Estimates from a network trained on simulations (not first-principles results).

Q: What does ML-r2SCAN give for CCaCuF<sub>2</sub>O<sub>3</sub> in Pbcm?
A: The Debye temperature θ<sub>D</sub> from the average phonon frequency is 850 K.

Q: What does ML-r2SCAN give for B<sub>2</sub>Ti<sub>3</sub> in P4/mbm?
A: The Debye temperature θ<sub>D</sub> from the average phonon frequency is 694 K.